Neural-network predictions for known or invented materials:

## Hf₃CN in R3m, No. 160
ML-DFT-r2SCAN results
bulk modulus K: 193 GPa

## (101̄1) Pt₈Ac₃Na surface in R3m, No. 160
ML-DFT-r2SCAN results
surface energy per unit area: 1.28 J m⁻²

## Co₅SiSc₂B₂ in P4/mbm, No. 127, point defect V_Sc⁰, scandium chemical potential at its upper limit
ML-DFT-r2SCAN results
formation enthalpy: 3.67 eV

## Ca₆Sr₅Ge₂N₁₀ in P2₁/m, No. 11
ML-DFT-r2SCAN results
isotopically pure average lattice thermal conductivity at 300 K (r2SCAN, BTE): 2.01 W/mK

## Ru₂Si/Ga₂AsSb(110) stack
ML-DFT-r2SCAN results
interfacial energy: 0.82 J m⁻²

## Hf3Zr12TiP2C6 in Imm2
ML-DFT-r2SCAN results
formation energy: -0.83 eV/atom

## melt-quenched amorphous Ag₁₉Se₄₃S₃₈
ML-r2SCAN+rVV10 results
remark: a learned potential made the glass
formation energy per atom: 0.10 eV/atom

## Ni9Ge2Si in P4/mmm, (104) surface
ML-RPBE results
H adsorption energy (RPBE): -0.75 eV

## Zn₄P₆ON₁₂ in I4̄3m, No. 217, point defect Y_Zn
ML-DFT-HSE06 results
remark: further charges may be stable
(+/0) charge transition level above the VBM: 3.96 eV

## BaSrNiWO6 in F-43m
ML-DFT-HSE06 results
predicted energy band gap: 4.46 eV

## (001) Au₃AgMn₇V surface in C2/m, No. 12
an ML model of the study of adsorption in HSE06 (starting from r2SCAN's structures) results
HSE06 adsorption energy of OH: 0.14 eV

## BeSiSbP in Cc, at 300 K
ML-DFT-r2SCAN results
lattice thermal conductivity κl in the absence of isotopic disorder: 53 W/mK